Surrogate-model predictions

Task: estimate the estimated r2SCAN+rVV10 result for hexagonal HfB2(0001)/rhombohedral KYS2(10-14) (remark: this method failed a lab check: work of separation).
Answer: work of separation 1.46 J/m²

Task: estimate the estimated r2SCAN+rVV10 result for cubic LaRh2(111)/fcc Cu(100).
Answer: work of separation 2.63 J/m²

Q: What does estimated r2SCAN+rVV10 give for Pnma BiCuS2(001) on F-43m GaSb(100)?
A: The work of separation is 0.47 J/m².

Q: What does estimated r2SCAN+rVV10 give for cubic LaZn(100)/cubic GaSb(100) (remark: this method failed a lab check: work of separation)?
A: The work of separation is 2.11 J/m².